ML estimates for known or invented materials (not first-principles results).

bilayer CaCl2 was studied in ML-r²SCAN+rVV10 (remark: this method failed a lab check), where its work of separation equals 0.19 J/m².
bilayer CdAlCl4 was studied in ML-r²SCAN+rVV10 (remark: this method failed a lab check), where its work of separation equals 0.17 J/m².
bilayer MnCl2 was studied in ML-r²SCAN+rVV10 (remark: this method failed a lab check), where its work of separation equals 0.19 J/m².
Within ML-r²SCAN+rVV10, two-layer Ca3Cu2O4I2 (remark: this method failed a lab check) is found to have a work of separation of 0.28 J/m².
Within ML-r²SCAN+rVV10, two-layer CrPS4 (remark: this method failed a lab check) is found to have a work of separation of 0.25 J/m².
Within ML-r²SCAN+rVV10, two-layer LiCrSO3F3 (remark: this method failed a lab check) is found to have a work of separation of 0.31 J/m².
Within ML-r²SCAN+rVV10, two-layer RuSeS (remark: this method failed a lab check) is found to have a work of separation of 0.43 J/m².
two-layer Sr2CoO3Cl was studied in ML-r²SCAN+rVV10 (remark: this method failed a lab check), where its work of separation equals 0.35 J/m².
Within ML-r²SCAN+rVV10, two-layer MoNI (remark: this method failed a lab check) is found to have a work of separation of 0.31 J/m².
Within ML-r²SCAN+rVV10, bilayer Au2Te3O10 (remark: this method failed a lab check) is found to have a work of separation of 0.58 J/m².
Within ML-r²SCAN+rVV10, two-layer TlSiTe3 (remark: this method failed a lab check) is found to have a work of separation of 0.31 J/m².
Within ML-r²SCAN+rVV10, two-layer LiClO2 (remark: this method failed a lab check) is found to have a work of separation of 0.29 J/m².
Within ML-r²SCAN+rVV10, two-layer AuFeS3 (remark: this method failed a lab check) is found to have a work of separation of 0.38 J/m².
the PtNBr bilayer (space group No. 59) was studied in ML-r²SCAN+rVV10 (remark: this method failed a lab check), where its work of separation equals 0.28 J/m².
two-layer VF4 was studied in ML-r²SCAN+rVV10 (remark: this method failed a lab check), where its work of separation equals 0.27 J/m².
bilayer Hf5P2Te4 was studied in ML-r²SCAN+rVV10 (remark: this method failed a lab check), where its work of separation equals 0.38 J/m².
two-layer Pd2SbTe2 was studied in ML-r²SCAN+rVV10 (remark: this method failed a lab check), where its work of separation equals 0.59 J/m².
Within ML-r²SCAN+rVV10, bilayer YPS4 (remark: this method failed a lab check) is found to have a work of separation of 0.22 J/m².
Within ML-r²SCAN+rVV10, two-layer FeCl3 (remark: this method failed a lab check) is found to have a work of separation of 0.19 J/m².
bilayer PbBi2Se4 was studied in ML-r²SCAN+rVV10 (remark: this method failed a lab check), where its work of separation equals 0.29 J/m².
two-layer TaSe3 was studied in ML-r²SCAN+rVV10 (remark: this method failed a lab check), where its work of separation equals 0.38 J/m².
Within ML-r²SCAN+rVV10, two-layer Zr2SiAsSe2 (remark: this method failed a lab check) is found to have a work of separation of 0.42 J/m².
the CuBiP2Se6 bilayer (space group No. 148) was studied in ML-r²SCAN+rVV10 (remark: this method failed a lab check), where its work of separation equals 0.27 J/m².
two-layer Zr5P2S4 was studied in ML-r²SCAN+rVV10 (remark: this method failed a lab check), where its work of separation equals 0.37 J/m².
Within ML-r²SCAN+rVV10, bilayer LiTa2Se4 (remark: this method failed a lab check) is found to have a work of separation of 0.38 J/m².
bilayer SbNb2Se2 was studied in ML-r²SCAN+rVV10 (remark: this method failed a lab check), where its work of separation equals 0.42 J/m².
Within ML-r²SCAN+rVV10, two-layer GeAsSe (remark: this method failed a lab check) is found to have a work of separation of 0.27 J/m².
Within ML-r²SCAN+rVV10, two-layer Sb2S3 (remark: this method failed a lab check) is found to have a work of separation of 0.29 J/m².
Within ML-r²SCAN+rVV10, bilayer 1T-Nb2CS2 (remark: this method failed a lab check) is found to have a work of separation of 0.39 J/m².
Within ML-r²SCAN+rVV10, bilayer V3TeI7 (remark: this method failed a lab check) is found to have a work of separation of 0.23 J/m².
Within ML-r²SCAN+rVV10, two-layer PbCr2Te2S2 (remark: this method failed a lab check) is found to have a work of separation of 0.39 J/m².
the AsCl3 bilayer (space group No. 12) was studied in ML-r²SCAN+rVV10 (remark: this method failed a lab check), where its work of separation equals 0.17 J/m².